Estimates for ideal, clean interfaces

## Pm-3m TbMg(100) on Cmce BaSiN2(010)
surrogate r2SCAN+rVV10 results
remark: this method failed a lab check: work of separation
work of separation: 1.12 J/m²

## P21/m ZrTe3(001) on Pbcm CaNb2O4(100)
surrogate r2SCAN+rVV10 results
remark: this method failed a lab check: work of separation
work of separation: 1.16 J/m²

## orthorhombic Cr3C2(001) deposited on orthorhombic Ru5Si3(010)
surrogate r2SCAN+rVV10 results
work of separation: 5.17 J/m²

## tetragonal NbP(103) deposited on tetragonal Ti2N(111)
surrogate r2SCAN+rVV10 results
work of separation: 3.68 J/m²